| formula | symmetry | system | method | remark | result |
|---|---|---|---|---|---|
| lanthanum copper oxyselenide (LaCuOSe) | P4/nmm | La_Cu | ML-HSE06 | further charges may be stable | (+/0) defect level above the top of the valence band 1.74 eV |
| K7Fe8CoAg7 | P-6m2 | - | ML-r2SCAN+rVV10 | - | bulk modulus 29.1 GPa |
| LiCa3Si2N5 | C2/c | - | ML-PBEsol | - | shear modulus 64 GPa |
| magnesium germanium diarsenide (MgGeAs2) | Pna2_1 | V_Mg | ML-HSE06 | further charges may be stable | (0/−) defect level above the top of the valence band 0.32 eV |
| CaLaNiTaO6 | P2_1 | - | ML-r2SCAN+U | - | shear modulus 78 GPa |
| amorphous Hf54Zr38Ge8 oxide | - | - | ML-r2SCAN+rVV10 | a learned potential made the glass | mass per unit volume 7.58 g/cm³ |
| BeMo2F12 | P-1 | (100) face, from the bulk band edges | ML-r2SCAN+rVV10 | - | ionization potential (IP) 8.18 eV |
| interface between TiGa3 and ZnSe(110) | - | - | ML-r2SCAN | - | interfacial energy 0.96 J m-2 |
| Sc4RhZn2Al | R-3m | - | ML-r2SCAN | - | bulk modulus 95 GPa |
| Sr2SeS | R-3m | V_Se | ML-r2SCAN+rVV10 with HSE06 band edges | further charges may be stable | (+/0) defect level above the top of the valence band 2.70 eV |
| Mo2Tc | I4/mmm | (213) face | ML-r2SCAN+rVV10 | - | electron work function 4.23 eV |
| Zn(H2PO2)2·H2O | P21/c | (100) surface | ML-r2SCAN | - | ionization potential (IP) 6.90 eV |
| TiZn15 | P-6m2 | - | ML-r2SCAN | - | Drude plasma energy ħΩ_p 4.63 eV |
| interface between TiPt8 and CdTe(110) | - | - | ML-r2SCAN | - | interfacial energy 0.75 J m-2 |
| Sn3VO5 | P1 | Al_Sn, at the allowed chemical potentials that minimize its formation energy | ML-r2SCAN with HSE06 band edges | further charges may be stable | formation energy for EF in the middle of the band gap 1.67 eV |
| LuInIr2O8 | P2_1 | - | ML-r2SCAN+U | - | valence-band hole effective mass 5.5 m₀ |